A fitted model's guesses for materials that may not exist

ML-r2SCAN with HSE06 band edges run on IrGa/N-terminated diamond(001) Schottky contact (remark: this method failed a lab check) finished: electron barrier = 3.35 eV